Estimated by a model fitted to DFT

P63/mmc Tl(10-10) on Pnma PtGe(011) | estimated r2SCAN+rVV10 | work of interfacial separation: 1.42 J/m2
Fd-3m YIr2(100) on R-3m SrCN2(01-12) | estimated r2SCAN+rVV10 (remark: this method failed a lab check: work of separation) | work of interfacial separation: 1.37 J/m2
Ba4Ta2O9 (10-10) with a body-centered cubic W (100) overlayer | estimated r2SCAN+rVV10 (remark: this method failed a lab check: work of separation) | work of interfacial separation: 0.89 J/m2
V2GaC (10-10) with a CuAl (11-2) overlayer | estimated r2SCAN+rVV10 | work of interfacial separation: 2.44 J/m2
NdPO4 (010) with a V3Si (100) overlayer | estimated r2SCAN+rVV10 (remark: this method failed a lab check: work of separation) | work of interfacial separation: 1.34 J/m2
Cu3Au (111) deposited on C (110) (diamond structure) | estimated r2SCAN+rVV10 (remark: this method failed its lab check) | work of separation (WoS): 2.67 J/m2
C2/m Pt3Si(10-1) on Fm-3m NaCl(110) | estimated r2SCAN+rVV10 (remark: this method failed a lab check: work of separation) | work of interfacial separation: 0.73 J/m2
RuAl (110) with a SrMg (100) overlayer | estimated r2SCAN+rVV10 | work of interfacial separation: 2.59 J/m2